Machine-learning estimates for known or invented materials (not first-principles results)

[ML-r2SCAN+rVV10 with HSE06 band edges] tetragonal WSi2 (001)/tetragonal AgAlS2 (101) (remark: this method failed a lab check): φBn = 1.41 eV
[ML-r2SCAN+rVV10 with HSE06 band edges] Fm-3m HfB12(110) on F-43m SiGe(110) (remark: this method failed a lab check): φBn = 0.75 eV
[ML-r2SCAN+rVV10 with HSE06 band edges] WC-type MoP (10-10)/orthorhombic SiSe2 (110), fit 4 (remark: this method failed a lab check): φBn = 1.19 eV
[ML-r2SCAN+rVV10 with HSE06 band edges] tetragonal NbP (001)/tetragonal LiOH (001) (remark: this method failed a lab check): φBn = 0.84 eV
[ML-r2SCAN+rVV10 with HSE06 band edges] cubic CoAl (110)/cubic AlP (110) (remark: this method failed a lab check): φBn = 0.42 eV
[ML-r2SCAN+rVV10 with HSE06 band edges] Pm-3m LaSn3(110) on Pcca BiGaO3(100) (remark: this method failed a lab check): φBn = 0.32 eV
[ML-r2SCAN+rVV10 with HSE06 band edges] Im-3m Na(110) on Pna21 CdP2(100) (remark: this method failed a lab check): φBn = 0.77 eV
[ML-r2SCAN+rVV10 with HSE06 band edges] cubic ZrRu (110)/tetragonal Zr3GeO8 (001) (remark: this method failed a lab check): φBn = 1.33 eV
[ML-r2SCAN+rVV10 with HSE06 band edges] trigonal Sb2Te (0001)/cubic ZrO2 (111), fit 3 (remark: this method failed a lab check): φBn = 1.45 eV
[ML-r2SCAN+rVV10 with HSE06 band edges] hexagonal Hf (0001)/tetragonal CdZnTe2 (100) [zincblende (110)] (remark: this method failed a lab check): φBn = 0.23 eV
[ML-r2SCAN+rVV10 with HSE06 band edges] Fm-3m Pd(110) on P42/nmc HfO2(100) (remark: this method failed a lab check): φBn = 3.18 eV
[ML-r2SCAN+rVV10 with HSE06 band edges] orthorhombic Ti3B4 (001)/orthorhombic Na2S5 (011), fit 2 (remark: this method failed a lab check): φBn = 1.40 eV
[ML-r2SCAN+rVV10 with HSE06 band edges] tetragonal Ti5Si4 (001)/tetragonal SnO (001) (remark: this method failed a lab check): φBn = -0.09 eV
[ML-r2SCAN+rVV10 with HSE06 band edges] hexagonal Cr2AlC (0001)/antiperovskite Na3OCl (100) (remark: this method failed a lab check): φBn = 0.28 eV
[ML-r2SCAN+rVV10 with HSE06 band edges] hexagonal Ta3AlC2 (0001)/rhombohedral GaF3 (0001) (remark: this method failed a lab check): φBn = 1.14 eV
[ML-r2SCAN+rVV10 with HSE06 band edges] α-Ti3AlC2 (0001)/wurtz-stannite Cu2HgSiS4 (010), fit 2 (remark: this method failed a lab check): φBn = 0.70 eV